Estimated by a model fitted to DFT

Task: estimate the ML-estimated r2SCAN+rVV10 result for cubic CaTe(100) grown on cubic antiperovskite Ca3PN(100).
Answer: interface separation energy 1.02 J m⁻²

Q: What does ML-estimated r2SCAN+rVV10 give for A15 Nb3Au(111) grown on wurtzite-stannite Cu2MgSiS4(010) (remark: this method failed a lab check: work of separation)?
A: The interface separation energy is 1.89 J m⁻².